ML-r2SCAN+rVV10 predicts that a-Ta31Zn22Te47 (remark: a learned potential made the glass) has a formation energy of -0.19 eV/atom.

ML-r²SCAN predicts that orthorhombic VAg6Hg2Pd7 [Pbam] has a G-modulus of 39.3 GPa.

ML-r²SCAN predicts that monoclinic Zr2TaVN6 [P21/c] has a G-modulus of 134 GPa.

ML-r²SCAN gives the osmium–zinc sulfide (110) interface an interface energy E_int of 2.43 J m-2.

ML-r2SCAN+rVV10 gives amorphous 40.3In2O3–21Bi2O3–38.7ZrO2 (mol%) (remark: a learned potential made the glass) a mass per unit volume of 6.97 g/cc.

ML-r2SCAN with HSE06 band edges gives a Ni substitutional on Al in hexagonal La3BeAlS7 [P63] (remark: further charges may be stable) an acceptor level (0/−1) above Ev of 0.51 eV.

an ML model of a learned potential predicts that amorphous 45Y2O3–39B2O3–16Ta2O5 (mol%) has a density (d) of 4.96 g/cc.

ML-r2SCAN+rVV10 with HSE06 band edges gives monolayer PbI2 on Ag(100) (remark: this method failed a lab check) an electron Schottky barrier of -0.25 eV.